Gd$_4$Ge$_3$O$_{12}$ (space group P$\bar{1}$, No. 2)
functional: ML-r²SCAN
shear modulus: 63 GPa

β-Al$_{0.25}$In$_{0.25}$Ga$_{1.5}$O$_3$/β-(Al$_x$Ga$_{1-x}$)$_2$O$_3$ (x = 0.75), coherently strained to (001)-oriented β-Al$_{0.75}$Ga$_{1.25}$O$_3$
functional: an ML model of a dielectric-dependent hybrid with spin–orbit coupling
remark: this method failed a lab check
electron barrier from the first layer into the second: 1.38 eV

Pt$_3$Bi on a-Al$_2$O$_3$, with 2 O/nm² at the interface
functional: ML-r²SCAN
remark: a learned potential made the glass
unrelaxed work of separation: 1.22 J/m²

Mg4Al3Cu10SiSbTe19 (space group P-1)
functional: ML-HSE06
estimated band gap: 1.10 eV

amorphous Si64Al32La4 oxynitride with 12% N
functional: ML-HSE06
remark: a learned potential made the glass
estimated gap with tail states: 4.86 eV

CaSmSc2C2 (space group P2/m)
functional: ML-r²SCAN
shear modulus: 27.8 GPa

amorphous aluminum calcium titanium oxide (Ca/(Al+Ca+Ti) = 0.18, Ti/(Al+Ca+Ti) = 0.13)
functional: ML-r2SCAN+rVV10
remark: a learned potential made the glass
formation energy: -3.28 eV/atom

Ir$_3$Al$_{12}$Ca$_7$Sr$_6$O$_{40}$ (space group P$\bar{1}$, No. 2)
functional: ML-HSE06
estimated band gap: 1.45 eV

amorphous Ge31Si7Te45Se17
functional: ML-HSE06
remark: a learned potential made the glass
estimated gap without tail states: 1.46 eV

PdSiSe$_3$ (space group C2/m, No. 12), (001) facet
functional: ML-r2SCAN+rVV10
ionization energy: 5.92 eV

Cu2Pd3Se4 (space group P-1), neutral Cu vacancy, Cu-rich
functional: ML-r²SCAN
formation energy: 0.67 eV

CaSc$_2$S$_4$O$_{12}$ (space group P$\bar{1}$, No. 2)
functional: ML-r2SCANh
static dielectric constant: 9.2